Estimated by a model fitted to DFT

sinoite (disilicon dinitride oxide), Ga on the Si site next to H in an interstitial position (Ga(Si)–H(i)) by surrogate HSE06 hybrid DFT => association energy (> 0 is attractive) for (Ga(Si)–H(i))⁻² from Ga(Si)⁻¹ + H(i)⁻¹ -0.61 eV
tungstenite (tungsten disulfide) [No. 194], Sr on the W site next to H in an interstitial position (Sr(W)–H(i)) by surrogate HSE06 hybrid DFT => association energy (> 0 is attractive) for neutral defects 1.97 eV
alpha-aluminum oxide, Ge on the Al site next to an O-on-Al antisite (Ge(Al)–O(Al)) by ML-estimated HSE06 hybrid DFT => association energy (> 0 is attractive) for neutral defects 3.16 eV
β-gallium(III) oxide, Ti on the Ga site next to N in an interstitial position (Ti(Ga)–N(i)) by ML-predicted HSE06 hybrid DFT => association energy (> 0 is attractive) for (Ti(Ga)–N(i))⁺¹ from Ti(Ga)⁺¹ + N(i)⁰ 0.18 eV
wurtzite aluminum nitride [No. 186], Sn on the Al site next to Cr in an interstitial position (Sn(Al)–Cr(i)) by ML-estimated HSE06 hybrid DFT => association energy (> 0 is attractive) for neutral defects 1.16 eV
cubic Y2O3 [Ia-3], S on O's site next to interstitial H by ML-HSE06 hybrid DFT => association energy (> 0 is attractive) for (S(O)–H(i))⁻¹ from S(O)⁰ + H(i)⁻¹ 0.22 eV
beta-Si3N4 [P63/m], Hf on Si's site next to Li on Si's site by ML-HSE06 hybrid DFT => association energy (> 0 is attractive) for (Hf(Si)–Li(Si))⁻² from Hf(Si)⁰ + Li(Si)⁻² 0.5 eV
monoclinic hafnia [No. 14], Li in an interstitial position next to a native O interstitial (Li(i)–O(i)) by ML-estimated HSE06 hybrid DFT => association energy (> 0 is attractive) for (Li(i)–O(i))⁺² from Li(i)⁺¹ + O(i)⁺¹ -0.06 eV
zinc-blende GaSb [F-43m], Mg on Ga's site next to Si on Ga's site by estimated HSE06 hybrid DFT => association energy (> 0 is attractive) for Fermi level at the conduction band minimum 0.26 eV
zinc-blende indium phosphide, As on the P site next to Fe on the In site (As(P)–Fe(In)) by ML-HSE06 hybrid DFT => association energy (> 0 is attractive) for (As(P)–Fe(In))⁰ from As(P)⁰ + Fe(In)⁰ 0.2 eV
zinc-blende cadmium telluride, Sr on the Cd site next to a vacant Cd site (Sr(Cd)–Va(Cd)) by ML-estimated HSE06 hybrid DFT => association energy (> 0 is attractive) for Fermi level at the valence band maximum 0.42 eV
HZO [No. 7], Re on the Hf site next to Cu in an interstitial position (Re(Hf)–Cu(i)), an ordered alloy by ML-HSE06 hybrid DFT => association energy (> 0 is attractive) for (Re(Hf)–Cu(i))⁻¹ from Re(Hf)⁻² + Cu(i)⁺¹ 1.12 eV
wurtzite gallium nitride [No. 186], As on the Ga site next to Sn on the Ga site (As(Ga)–Sn(Ga)) by ML-estimated HSE06 hybrid DFT => association energy (> 0 is attractive) for (As(Ga)–Sn(Ga))⁺³ from As(Ga)⁺² + Sn(Ga)⁺¹ -0.9 eV
anatase titanium dioxide, S on the O site next to Y on the Ti site (S(O)–Y(Ti)) by ML-HSE06 hybrid DFT => association energy (> 0 is attractive) for (S(O)–Y(Ti))⁺⁵ from S(O)⁺⁶ + Y(Ti)⁻¹ 0.65 eV
quartz (silica) [No. 154], S on the O site next to Sc on the Si site (S(O)–Sc(Si)) by ML-predicted HSE06 hybrid DFT => association energy (> 0 is attractive) for Fermi level in the middle of the gap 0.35 eV
IGZO [No. 10], Nb on the In site next to Sn on the Zn site (Nb(In)–Sn(Zn)), an ordered alloy by ML-HSE06 hybrid DFT => association energy (> 0 is attractive) for (Nb(In)–Sn(Zn))⁺⁴ from Nb(In)⁺² + Sn(Zn)⁺² -0.96 eV